Rough figures, taken from calculations and perturbed at random

| Formula | Space group | System | Functional | Remark | Result |
|---|---|---|---|---|---|
| wurtzite beryllium monoxide | P63mc | V_O-mediated F_O diffusion, q=+3 | approximate DFT-r2SCAN | The guest and the vacancy have formal charges of one sign, so they may repel, and be kept together only by the definition | barrier to migration along the (0 0 1) plane 2.37 eV |
| rock-salt magnesium monoxide | Fm-3m | zirconium hopping between interstitial positions, q=+2, unpaired electrons: 2 | approximate DFT-HSE06 | In r2SCAN a form with the displaced host atom further from the guest, or the host further rearranged, lies up to 0.6 eV below the lowest compact form; If the spin changes on the way, to 0 unpaired electrons, the barrier in r2SCAN could be as low as 0.55 eV; If the spin changes on the way, to 0 unpaired electrons, the barrier in HSE06 could be as low as 0.45 eV | 3D migration energy barrier E_m 1.25 eV |